Output of a DFT surrogate:

According to ML-r2SCAN shifted to the HSE06 gap+SOC, Li₂BiCl₅ (space group C2/c, No. 15) has an E_onset (direct absorption, α = 1/μm) of 3.45 eV.
According to ML-r2SCAN+rVV10 shifted to the HSE06 gap, PaSn₂Cl₈ (space group C2/m, No. 12) has an E_onset (direct absorption, α = 1/μm) of 3.98 eV.
At the ML-r2SCAN shifted to the HSE06 gap level, Mg2HfO4 (space group I4/mmm) shows an E_onset (direct absorption, α = 1/μm) of 5.34 eV.
According to ML-r2SCAN+rVV10 shifted to the HSE06 gap, FrSb₂ (space group P2₁2₁2₁, No. 19) has an E_onset (direct absorption, α = 1/μm) of 1.40 eV.
According to ML-r2SCAN shifted to the HSE06 gap, CsTl₅O₈ (space group C2/m, No. 12) has an E_onset (direct absorption, α = 1/μm) of 1.70 eV.
According to ML-r2SCAN shifted to the HSE06 gap, Cs₂LiRh₃F₁₂ (space group R3̄m, No. 166) has an E_onset (direct absorption, α = 1/μm) of 3.40 eV.
At the ML-r2SCAN+rVV10 shifted to the HSE06 gap level, KHGe5O4S2 (space group P21/c) shows an E_onset (direct absorption, α = 1/μm) of 3.23 eV.
According to ML-r2SCAN shifted to the HSE06 gap, tetrasodium silicate (space group C2/c, No. 15) has an E_onset (direct absorption, α = 1/μm) of 5.50 eV.
At the ML-r2SCAN+rVV10 shifted to the HSE06 gap level, Sc₃NSe₃ (space group P6̄2c, No. 190) shows an E_onset (direct absorption, α = 1/μm) of 2.12 eV.
According to ML-r2SCAN+U+rVV10 shifted to the HSE06 gap, FVH4P4O14 (space group P-1) has an E_onset (direct absorption, α = 1/μm) of 4.89 eV.
According to ML-r2SCAN shifted to the HSE06 gap, Zn₂Si₂As₃P (space group C2, No. 5) has an E_onset (direct absorption, α = 1/μm) of 2.50 eV.
At the ML-r2SCAN+rVV10 shifted to the HSE06 gap level, C₁₂H₁₈Br₄ (space group Cc, No. 9) shows an E_onset (direct absorption, α = 1/μm) of 5.14 eV.
According to ML-r2SCAN+U shifted to the HSE06 gap, Sr₆MnO₈ (space group Fm3̄m, No. 225) has an E_onset (direct absorption, α = 1/μm) of 3.50 eV.
At the ML-r2SCAN+rVV10 shifted to the HSE06 gap level, Rb₂NpSnSe₄ (space group P2/m, No. 10) shows an E_onset (direct absorption, α = 1/μm) of 1.19 eV.
At the ML-r2SCAN+U shifted to the HSE06 gap level, Ba2LaUO6 (space group I4/m) shows an E_onset (direct absorption, α = 1/μm) of 5.58 eV.
According to ML-r2SCAN+rVV10 shifted to the HSE06 gap, C₂₀H₁₄N₆PdS₄ (space group P1̄, No. 2) has an E_onset (direct absorption, α = 1/μm) of 1.78 eV.